Surrogate-model predictions

* tetragonal PbTiO3(100)/KNbO3(100): ML-predicted r2SCAN+rVV10 interface separation energy 1.09 J/m²
* Ir(111)–molybdenum disilicide-type WSi2(101) interface: ML-predicted r2SCAN+rVV10 (remark: this method has passed no lab check, and failed one on pairs that react) work of interfacial separation per unit area 4.45 J/m²
* P-6m2 TaN(10-10) on P6/mmm ZrB2(11-20): ML-predicted r2SCAN+rVV10 interface separation energy 2.57 J/m²